A fitted model's guesses for real and hypothetical materials

Calculations on Ra3SrGa3Si3H5 (space group #21) with ML-r²SCAN yield a formation energy per atom of -0.47 eV atom⁻¹.

With ML-r²SCAN+rVV10, we obtain for Ho6GaTe3Se2 (space group #63) a shear elastic modulus of 41.2 GPa.

With an ML model of a learned potential, we obtain for glassy silicon aluminum oxynitride (Si0.56Al0.44O1.575N0.137) a mass density of 2.53 g cm⁻³.

With an ML model of the study of adsorption in HSE06+D4 (starting from r²SCAN's structures), we obtain for the (11-21) ZnRhAs surface (space group #189) a HSE06+D4 adsorption energy of hydrogen of -0.46 eV.